Values estimated by a neural network for real and hypothetical materials (not first-principles results):

Formula; Symmetry; Functional; Reflectance (633 nm) [%]
AuGe3Te4; Imm2; ML-DFT (r2SCAN); 76.3
Sr3La9Al2Ag3; P4/mmm; ML-DFT (r2SCAN); 61.2
WNiRhIr; I-4m2; ML-DFT (r2SCAN); 56.7
Co2Fe3Zn; P4/mmm; ML-DFT (r2SCAN); 59.2
La6BSe5; C2/m; ML-DFT (r2SCAN); 24.1
Y2Sn2Ag3; P4/nmm; ML-DFT (r2SCAN); 51.0
CaOs13Bi9; P-6m2; ML-DFT (r2SCAN); 52.7
Ca2Pd2Ge3; Cmcm; ML-DFT (r2SCAN); 44.5